Estimated by a model fitted to DFT

{"compound": "SiC", "space_group": "F-43m", "system": "Co migration by the interstitial mechanism, 3C, charge +3", "method": "surrogate HSE06", "migration barrier [eV]": 3.59}